Within ML-r²SCAN, C34H35N3O2 in P1 is found to have a static ε_r of 3.74. MgCl2 in Ibam was studied in ML-r2SCAN and r2SCAN+rVV10, where its static ε_r equals 4.26. RbLa(C2O4)2·2H2O in C2/m was studied in ML-r2SCAN+U and HSE06, where its static ε_r equals 6.02. LaPr2Si6N11 in R-3m was studied in ML-r²SCAN, where its static ε_r equals 17.1. Within ML-r²SCAN, SrSc2SiO6 in C2/c is found to have a static ε_r of 11.7. Within ML-r²SCAN, NaCuPS4 in I4/mcm is found to have a static ε_r of 9.8. Within ML-PBEsol+U, BaSr2Fe2O6 in I-42m is found to have a static ε_r of 22.8. Within ML-r2SCAN+U, Zn2Se3O8 in P63mc is found to have a static ε_r of 10.0. Within ML-r2SCAN and r2SCAN+rVV10, K2CdCl4 in I4/mmm is found to have a static ε_r of 9.3. Ge2As2S7 in Pna21 was studied in ML-r2SCAN and r2SCAN+rVV10, where its static ε_r equals 6.9. Sr3Pt2O6 in C2/c was studied in ML-r2SCAN+U, with HSE06's ε∞, where its static ε_r equals 12.3. ScMoO4Br in C2/m was studied in ML-PBE0, where its static ε_r equals 9.8. Within ML-r²SCAN, La2ZrO5 in P21/m is found to have a static ε_r of 21.5. Within ML-r2SCAN and r2SCAN+rVV10, Ba5CaSe6 in C2/m is found to have a static ε_r of 12.8. CaMg2Ga2N4 in Cm was studied in ML-r²SCAN, where its static ε_r equals 15.7. RbNi2CoO6 in C2/m was studied in ML-r2SCAN+U and HSE06, where its static ε_r equals 8.8.